At the ML-r²SCAN+rVV10 level, the titanium nitride (001)/calcium zirconate (001) interface (remark: this method failed a lab check) shows a W_sep of 1.39 J/m2.
At the ML-r²SCAN+rVV10 level, the bismuth (0001)/Hf-terminated strontium hafnate (010) interface (remark: this method failed a lab check) shows a W_sep of 0.45 J/m2.
At the ML-r²SCAN+rVV10 level, the iridium (111)/MgB-terminated magnesium diboride (10−14) interface (remark: this method failed a lab check) shows a W_sep of 3.68 J/m2.
At the ML-r²SCAN+rVV10 level, the rhenium (0001)/zinc gallate (001) interface (remark: this method failed a lab check) shows a W_sep of 1.42 J/m2.
At the ML-r²SCAN+rVV10 level, the bismuth (0001)/lanthanum gallate (120) interface (remark: this method failed a lab check) shows a W_sep of 0.38 J/m2.
According to ML-r²SCAN+rVV10, the ruthenium (0001)/Si-terminated cobalt monosilicide (111) interface (remark: this method failed a lab check) has a W_sep of 4.33 J/m2.
According to ML-r²SCAN+rVV10, the lead (001)/tantalum pentoxide (100) interface (remark: this method failed a lab check) has a W_sep of 0.39 J/m2.
According to ML-r²SCAN+rVV10, the zinc (0001)/cobalt disilicide (111) interface (remark: this method failed a lab check) has a W_sep of 1.80 J/m2.
According to ML-r²SCAN+rVV10, the tantalum (110)/zinc blende-type silicon carbide (110) interface (remark: this method failed a lab check) has a W_sep of 4.25 J/m2.
According to ML-r²SCAN+rVV10, the niobium (110)/cobalt disilicide (110) interface (remark: this method failed a lab check) has a W_sep of 4.49 J/m2.
At the ML-r²SCAN+rVV10 level, the Cu3Au (111)/scandium oxide (110) interface (remark: this method failed a lab check) shows a W_sep of 1.02 J/m2.
At the ML-r²SCAN+rVV10 level, the tungsten (110)/V-terminated vanadium diboride (0001) interface (remark: this method failed a lab check) shows a W_sep of 6.18 J/m2.
At the ML-r²SCAN+rVV10 level, the calcium (111)/beryllium aluminate (100) interface (remark: this method failed a lab check) shows a W_sep of 1.89 J/m2.
At the ML-r²SCAN+rVV10 level, the molybdenum (110)/Y-terminated yttrium diboride (11−21) interface (remark: this method failed a lab check) shows a W_sep of 3.08 J/m2.
According to ML-r²SCAN+rVV10, the calcium (111)/potassium bromide (110) interface (remark: this method failed a lab check) has a W_sep of 0.34 J/m2.
At the ML-r²SCAN+rVV10 level, the rhodium (111)/TaN-terminated ditantalum nitride (11−21) interface (remark: this method failed a lab check) shows a W_sep of 5.09 J/m2.
At the ML-r²SCAN+rVV10 level, the tantalum (110)/corundum-type gallium oxide (01−12) interface (remark: this method failed a lab check) shows a W_sep of 2.98 J/m2.
According to ML-r²SCAN+rVV10, the platinum (111)/lithium tantalate (10−10) interface (remark: this method failed a lab check) has a W_sep of 1.14 J/m2.
According to ML-r²SCAN+rVV10, the lithium (110)/tantalum hemicarbide (01−12) interface (remark: this method failed a lab check) has a W_sep of 2.28 J/m2.
According to ML-r²SCAN+rVV10, the bismuth (0001)/Ti-terminated pentatitanium trisilicide (0001) interface (remark: this method failed a lab check) has a W_sep of 1.72 J/m2.
According to ML-r²SCAN+rVV10, the zinc (0001)/strontium fluoride (111) interface (remark: this method failed a lab check) has a W_sep of 0.36 J/m2.
At the ML-r²SCAN+rVV10 level, the chromium (110)/osmium dioxide (101) interface (remark: this method failed a lab check) shows a W_sep of 4.10 J/m2.
According to ML-r²SCAN+rVV10, Os(0001) on PtSi(011) (MnP structure) (remark: this method failed a lab check) has a W_sep of 3.50 J/m2.
At the ML-r²SCAN+rVV10 level, the nickel (111)/tantalum monoboride (101) interface (remark: this method failed a lab check) shows a W_sep of 4.55 J/m2.
At the ML-r²SCAN+rVV10 level, the molybdenum (110)/yttrium oxyfluoride (0001) interface (remark: this method failed a lab check) shows a W_sep of 0.60 J/m2.
At the ML-r²SCAN+rVV10 level, Ta(110) on VC(001) (rock salt structure) (remark: this method failed a lab check) shows a W_sep of 4.21 J/m2.
According to ML-r²SCAN+rVV10, the thallium (0001)/Zr-terminated calcium zirconate (010) interface (remark: this method failed a lab check) has a W_sep of 0.61 J/m2.
According to ML-r²SCAN+rVV10, Pd(111) on Y-ended YB2(11−21) (aluminium diboride structure) (remark: this method failed a lab check) has a W_sep of 3.70 J/m2.
According to ML-r²SCAN+rVV10, the palladium (111)/TaN-terminated tungsten carbide-type tantalum nitride (10−11) interface (remark: this method failed a lab check) has a W_sep of 3.79 J/m2.
According to ML-r²SCAN+rVV10, the nickel monoaluminide (110)/lithium metasilicate (100) interface (remark: this method failed a lab check) has a W_sep of 0.50 J/m2.
At the ML-r²SCAN+rVV10 level, K(110) on LiYF4(112) (scheelite structure) (remark: this method failed a lab check) shows a W_sep of 0.25 J/m2.
According to ML-r²SCAN+rVV10, the titanium aluminide (101)/lead tungstate (101) interface (remark: this method failed a lab check) has a W_sep of 1.14 J/m2.